orthorhombic Pr2Co2MoO10 [No. 19], (011) surface / ML-DFT (r2SCAN) / surface energy σ: 0.89 J m-2
Ba2InSbO6 [P21/c], (10-1) surface / ML-DFT (r2SCAN) / surface energy σ: 1.30 J m-2
rhombohedral Pb2HfTi2C2O3 [No. 166], (10-11) surface / ML-DFT (r2SCAN) / surface energy σ: 0.87 J m-2
rhombohedral RaSn2SiS4 [No. 160], (11-20) surface / ML-r2SCAN+rVV10 / surface energy σ: 0.33 J m-2
trigonal Sc3Cu2Ge2Mo3Br2 [No. 164], (10-10) surface / ML-DFT (r2SCAN) / surface energy σ: 0.99 J m-2
Ca4Sb2S [I-42d], (112) surface / ML-DFT (r2SCAN) / surface energy σ: 0.67 J m-2
trigonal Sc3Ta3Fe2Si9 [No. 157], (0001) surface / ML-DFT (r2SCAN) / surface energy σ: 1.82 J m-2
cubic Si2B [No. 225], (100) surface / ML-DFT (r2SCAN) / surface energy σ: 1.31 J m-2
monoclinic Lu5GeSe5 [No. 12], (20-1) surface / ML-DFT (r2SCAN) / surface energy σ: 0.64 J m-2
cubic Eu4Mg4Fe3H22 [No. 215], (110) surface / ML-DFT (r2SCAN) / surface energy σ: 0.72 J m-2
ZrGeTe3 [Pnma], (010) surface / ML-DFT (r2SCAN) / surface energy σ: 0.09 J m-2
orthorhombic Cs2Cu3GaS4 [No. 72], (011) surface / ML-DFT (r2SCAN) / surface energy σ: 0.26 J m-2
Sc7Sn2B10N [R3m], (10-11) surface / ML-DFT (r2SCAN) / surface energy σ: 1.94 J m-2
hexagonal Ca2Ni4Zn3 [No. 178], (10-10) surface / ML-DFT (r2SCAN) / surface energy σ: 1.29 J m-2
NaAgGa2S4 [I-4], (310) surface / ML-r2SCAN+rVV10 / surface energy σ: 0.66 J m-2
Bi5AgTe8 [C2], (101) surface / ML-r2SCAN+rVV10 / surface energy σ: 0.39 J m-2
orthorhombic KAsTeO6 [No. 74], (011) surface / ML-DFT (r2SCAN) / surface energy σ: 0.86 J m-2
rhombohedral Ti6MoRu7 [No. 148], (11-20) surface / ML-DFT (r2SCAN) / surface energy σ: 2.85 J m-2
orthorhombic Gd3SbO7 [No. 63], (021) surface / ML-DFT (r2SCAN) / surface energy σ: 1.15 J m-2
orthorhombic ZnRh2O4 [No. 62], (210) surface / ML-r2SCAN+U / surface energy σ: 1.74 J m-2
Ti4AlSn7 [I-4m2], (116) surface / ML-DFT (r2SCAN) / surface energy σ: 0.99 J m-2
orthorhombic Ba7Rh6 [No. 51], (210) surface / ML-DFT (r2SCAN) / surface energy σ: 0.50 J m-2
KGaCr2O8 [C2/m], (001) surface / ML-DFT (r2SCAN) / surface energy σ: 0.28 J m-2
rhombohedral Sr2MgRh [No. 160], (11-20) surface / ML-r2SCAN+rVV10 / surface energy σ: 0.59 J m-2